Estimated by a model fitted to DFT

Crystal  Space group  Case  Method  Remark  Result
corundum (Al2O3)  -  Sn-C pair (Sn_{Al}–C_{Al})  surrogate HSE06  shallow levels aren't counted  (2+/+) defect level above the top of the valence band 4.38 eV
4H-SiC  P63mc  Ga on Si's site next to Sn on C's site  surrogate HSE06  shallow levels aren't counted  acceptor ionization energy (0/-) 1.6 eV
monoclinic HfO2  P21/c  P on O's site next to interstitial Li  ML-predicted HSE06  shallow levels aren't counted  (2+/0) defect level above the top of the valence band 2.26 eV
InGaZnO4  P2/m  B on In's site next to Cd on Ga's site, an ordered alloy  ML-predicted HSE06  shallow levels aren't counted  (2+/+) defect level above the top of the valence band 0.01 eV
alpha-quartz SiO2  P3221  P on Si's site next to Se on O's site  ML-HSE06  shallow levels aren't counted  (2+/+) defect level above the top of the valence band 0.11 eV
C  Fd-3m  Bi on C's site next to a vacancy of C  estimated HSE06  shallow levels aren't counted  acceptor ionization energy (0/-) 2.5 eV
diamond cubic Si  -  Co-P pair (Co_{i}–P_{Si})  ML-estimated HSE06  shallow levels aren't counted  (2+/+) defect level above the top of the valence band 0.6 eV
zincblende GaAs  F-43m  In-F pair (In_{Ga}–F_{As})  surrogate HSE06  shallow levels aren't counted  (0/2-) defect level above the top of the valence band 1.29 eV
wurtzite GaN  P6_3mc  O-Zn pair (O_{i}–Zn_{Ga})  surrogate HSE06  shallow levels aren't counted  (+/0) defect level above the top of the valence band 0.27 eV
antiferrodistortive SrTiO3  -  Sn-N pair (Sn_{Ti}–N_{O})  ML-estimated HSE06  shallow levels aren't counted  (2+/-) defect level above the top of the valence band 1.59 eV
β-Ga2O3  C2/m  N-La pair (N_{O}–La_{Ga})  ML-predicted HSE06  shallow levels aren't counted  acceptor ionization energy (0/-) 2.45 eV